To the reader: each result here is what a machine-learned model estimates the named functional would give, not a calculation or measurement. Some random noise has been added.

In this work, the pair binding energy for neutral pair from neutral constituents (positive if bound) for the (Fe_Si + Ta_Si) complex in silicon at the ML-predicted HSE06 hybrid DFT level is about 2.7 eV.
We report the ML-predicted r²SCAN+rVV10 relaxed work of adhesion for the TiAl(101)/Al-terminated V2AlC(0001) stack with F at 0.14 monolayer coverage between the layers (remark: this method has passed no lab check, and failed one on pairs that react) as 2.5 J/m2.
For a Ge–Co defect pair (Ge(B)–Co(i)) in h-BN (No. 194), ML-predicted HSE06 hybrid DFT gives the pair binding energy for neutral pair from neutral constituents (isolated defects minus complex) as 2.3 eV.
For the Tm (hcp)/SiGe(100) interface with interstitial W (remark: an idealized interface), the segregation energy (best interface site versus semiconductor bulk, negative values favour pile-up) at the ML-predicted r2SCAN meta-GGA level of theory is -2.0 eV.
System: the ScIr2 (relaxed from COD 2310175)/SiGe(110) heterointerface hosting interstitial O (remark: an idealized interface); functional: ML-predicted r2SCAN meta-GGA; segregation energy (final minus initial energy as the dopant leaves the semiconductor interior for the best interface site): -1.06 eV.
The binding energy of the complex (neutral pair from neutral constituents, positive means attraction) that ML-predicted HSE06 hybrid DFT assigns to H_Ge–Sr_Ge in zinc-blende Si0.5Ge0.5 (F-43m, compositionally ordered alloy) is 2.59 eV.
As for one Sr atom in place of a host W atom with Sr at a site normally held by W as its nearest neighbour in 1L WS2, the neutral-state binding energy with ML-predicted HSE06 hybrid DFT comes out at 0.5 eV.
With the ML-predicted HSE06 hybrid DFT functional, the binding energy (positive if they attract) (between neutral defects) for the manganese-chlorine pair (Mn_i–Cl_i) in cubic scandium sesquioxide (Ia-3) works out to about 4.4 eV.
The ML-predicted r2SCAN meta-GGA bulk-to-interface transfer energy (dopant energy at the best interface site minus that in the semiconductor) for an interface between Nb and Si(110) containing one Bi atom in place of a host Si atom (remark: an idealized interface) is -0.93 eV.
If you need the work of adhesion (energy per area to part the interface into relaxed surfaces, leaving the impurity where the energy is lower) for Pb(001) on WO2(111) with a sheet density of 1.1e15 Cr atoms per cm² where the two meet (remark: this method has passed no lab check, and failed one on pairs that react), ML-predicted r²SCAN+rVV10 gives 1.8 J/m2.
Property: E_bind for neutral pair from neutral constituents (energy released on pairing); system: a vacancy of Si next to Ni on Ge's site in zinc-blende SiGe (F-43m, an ordered alloy); ML-predicted HSE06 hybrid DFT value: about 1.46 eV.
ML-predicted HSE06 hybrid DFT pairing energy (neutral defects, positive means attraction) for a rhenium–ruthenium defect pair (Re_Zn–Ru_Zn) in wurtzite ZnO (P6_3mc): 2.22 eV.
Based on ML-predicted HSE06 hybrid DFT, the binding energy (positive if they attract) (between neutral defects) for C on Ge's site next to interstitial Zn in diamond-cubic Ge (Fd-3m) is estimated at -0.1 eV.
Property: interfacial work of separation (both surfaces relaxed, impurity retained by the one that binds it more strongly); system: Au(111) on NbN(001) with 9.4 O atoms per square nanometre trapped beneath the film (remark: not checked against measurements); ML-predicted r2SCAN meta-GGA value: 0.20 J/m2.
ML-predicted HSE06 hybrid DFT binding energy (positive if they attract) (between neutral defects) for the (Fe_i + Pd_Si) complex in Si-I: about 2.2 eV.
Based on ML-predicted r2SCAN meta-GGA, the best-site segregation energy (interface minus semiconductor interior) for a substitutional In atom at the boundary between Si(110) and a film of RhSi (FeSi type) (remark: an idealized interface) is estimated at -1.5 eV.
Within the ML-predicted r2SCAN meta-GGA approximation, the segregation energy for the a-Zr0.9Y0.1O1.95/Si(100) heterointerface hosting substitutional Mg (remark: an idealized interface; a learned potential made the glass) takes the value -1.66 eV.
The ML-predicted r2SCAN meta-GGA result for the interface segregation energy (lowest-energy interface site minus semiconductor bulk site) of the Ta2Si/Si(100) interface with a single S interstitial (remark: an idealized interface) is -2.53 eV.
